Estimates for ideal, clean interfaces

Task: estimate the ML-predicted r²SCAN+rVV10 result for VB₂(10-12) deposited on LaOS(110) (remark: this method failed a lab check: work of separation).
Answer: work of separation 2.6 J/m²

Task: estimate the ML-predicted r²SCAN+rVV10 result for Pnma Sr3GeO(100) on F-43m TiNiSn(110).
Answer: work of separation 1.5 J/m²

Q: What does ML-predicted r²SCAN+rVV10 give for RbTmS₂(10-11) deposited on PbI₂(0001)?
A: The work of separation is 0.2 J/m².

Q: What does ML-predicted r²SCAN+rVV10 give for P4/nmm ThOTe(001) on P-3m1 MgAl2C2(0001)?
A: The work of separation is 0.5 J/m².